V_Nb^0 in N12 Nb2 Re5 W1 (P321, No. 150) (Nb-rich) was studied in ML-r2SCAN, where its defect formation enthalpy ΔH_f equals 5.70 eV.